{"formula": "TeFeB2", "sg": "Pmc21", "xc": "ML-r²SCAN", "Young's modulus [GPa]": 119}
{"formula": "In4SiTe3", "sg": "P2/c", "xc": "ML-r²SCAN+rVV10", "resistivity times mean free path along worst axis [×10⁻¹⁶ Ω m²]": 33.4}
{"formula": "Zn5TeSe4", "sg": "I-4m2", "xc": "ML-DD-r²SCANH with spin-orbit coupling", "excess of the least direct gap over the band gap by DD-r2SCANH [eV]": 0.003}
{"formula": "Rh5NiZn2B2", "sg": "P4/mbm, no. 127", "xc": "ML-r²SCAN", "interband ε2 (0.5 eV)": 71}
{"formula": "Mg2Cu2Ga3", "sg": "C2/m, no. 12", "xc": "ML-r²SCAN", "universal anisotropy index": 0.78}
{"formula": "delta-Ni3Sb", "xc": "ML-r²SCAN", "vibrational free energy (600 K) [meV/atom]": -153}
{"formula": "MnAl2SeS3", "sg": "P1, no. 1", "xc": "ML-r²SCAN and HSE06", "largest clamped film e31f [C/m²]": 0.236}
{"formula": "Co3AuZn2", "sg": "P4/mmm, no. 123", "xc": "ML-r²SCAN", "elastic constant (C12) [GPa]": 127}
{"formula": "Ba2TiPtO6", "sg": "Fm-3m, no. 225", "xc": "ML-r²SCAN + SOC", "valence spin splitting coefficient α [eV Å]": 0.0000}
{"formula": "Tl2ReI2Cl4", "sg": "P2_1, no. 4", "xc": "ML-r²SCAN+rVV10 shifted to the HSE06 gap", "refractive index at 589 nm": 2.46}
{"formula": "amorphous Ge16Te84", "xc": "ML-r²SCAN+rVV10", "remark": "a learned potential made the glass", "mean coordination": 2.5}
{"formula": "Ta4Au3", "sg": "P6/mmm, no. 191", "xc": "ML-r²SCAN", "states at the Fermi level [per eV per atom]": 0.602}